Output of a DFT surrogate (not simulated directly).

Crystal  Functional  Remark  ΔEf [eV/atom]
amorphous Hf71Si25Ti4 oxide  ML-r²SCAN+rVV10  a learned potential made the glass  -3.50